# Predictions of a model fitted to DFT

* Na10Si9Ge6O35 (C2/c), C on O's site, in the growth that favours it most: ML-r2SCAN with HSE06 band edges (remark: further charges may be stable) formation energy for E_F in the middle of the band gap 4.51 eV
* ordered Mg0.2Cd0.8S (I-4m2), Cl interstitial: an ML model of the study of a defect (r2SCAN+rVV10, against HSE06's band edges) (remark: further charges may be stable) defect formation energy for a midgap Fermi level, minimized over the allowed atomic chemical potentials 2.17 eV
* Ag1 Sb1 Se1 (Pnma), H interstitial: an ML model of the study of a defect (r2SCAN+rVV10, against HSE06's band edges) (remark: further charges may be stable) defect formation energy for a midgap Fermi level, minimized over the allowed atomic chemical potentials 1.42 eV
* Al1 Bi1 Te3 (P2_1/m), Co replacing Al, Δμ at the growth limit of lowest defect ΔH_f: ML-r2SCAN+rVV10 with HSE06 band edges (remark: further charges may be stable) formation energy for E_F in the middle of the band gap 0.73 eV
* Cd1 Ga1 P1 S1 (R3m), Cd monovacancy, Δμ at the growth limit of lowest defect ΔH_f: ML-r2SCAN with HSE06 band edges (remark: further charges may be stable) formation energy for E_F in the middle of the band gap 1.61 eV
* Ga2Te3 (Cc), Sb on Te's site, in the growth that favours it most: ML-r2SCAN+rVV10 with HSE06 band edges (remark: further charges may be stable) formation energy for E_F in the middle of the band gap 0.50 eV
* Cu2ZnSiTe3S (Cm), B on Si's site: an ML model of the study of a defect (r2SCAN, against HSE06's band edges) (remark: further charges may be stable) defect formation energy for a midgap Fermi level, minimized over the allowed atomic chemical potentials 0.98 eV
* B1 N1 (P6_3/mmc), Si replacing B: an ML model of the study of a defect (r2SCAN+rVV10, against HSE06's band edges) (remark: further charges may be stable) defect formation energy for a midgap Fermi level, minimized over the allowed atomic chemical potentials 2.97 eV
* B2 S6 Sr3 (C2/c), Cl replacing S, Δμ at the growth limit of lowest defect ΔH_f: ML-r2SCAN with HSE06 band edges (remark: further charges may be stable) formation energy for E_F in the middle of the band gap 1.43 eV
* Na1 O4 Tc1 (I4_1/a), N replacing O, Δμ at the growth limit of lowest defect ΔH_f: ML-r2SCAN with HSE06 band edges (remark: further charges may be stable) formation energy for E_F in the middle of the band gap 3.37 eV
* La1 O9 Sb3 (Cmcm), Pt replacing O, Δμ at the growth limit of lowest defect ΔH_f: ML-r2SCAN with HSE06 band edges (remark: further charges may be stable) formation energy for E_F in the middle of the band gap 2.85 eV
* ordered Al0.5Ga0.5P (P-4m2), Sn replacing P: an ML model of the study of a defect (r2SCAN, against HSE06's band edges) (remark: further charges may be stable) defect formation energy for a midgap Fermi level, minimized over the allowed atomic chemical potentials 1.90 eV
* Al1 Cu1 S1 Se1 (I2_12_12_1), Se-on-S antisite, Δμ at the growth limit of lowest defect ΔH_f: ML-r2SCAN with HSE06 band edges (remark: further charges may be stable) formation energy for E_F in the middle of the band gap -0.03 eV
* Na2CaMg(PO4)2 (P21/c), Ni on Mg's site, in the growth that favours it most: ML-r2SCAN with HSE06 band edges (remark: further charges may be stable) formation energy for E_F in the middle of the band gap 0.15 eV
* F2 O2 Sn3 (Cmc2_1), Li replacing Sn, Δμ at the growth limit of lowest defect ΔH_f: ML-r2SCAN with HSE06 band edges (remark: further charges may be stable) formation energy for E_F in the middle of the band gap 0.65 eV
* Al2 O5 Ti1 (Cmcm), N replacing O, Δμ at the growth limit of lowest defect ΔH_f: ML-r2SCAN with HSE06 band edges (remark: further charges may be stable) formation energy for E_F in the middle of the band gap 2.18 eV